# Machine-learning estimates for real and hypothetical materials

According to ML-r2SCAN+U, BaCoGe2O6 (C2/c) has a bandgap pressure coefficient α_P of 3 meV/GPa.
According to ML-r2SCAN, MnGe2O6 (P-31m) has a bandgap pressure coefficient α_P of 36 meV/GPa.
According to ML-r2SCAN, AgCaPO4 (I-4) has a bandgap pressure coefficient α_P of 5 meV/GPa.
At the ML-r2SCAN+rVV10 level, F14Cl26Rh4 (P-1) shows a bandgap pressure coefficient α_P of -23 meV/GPa.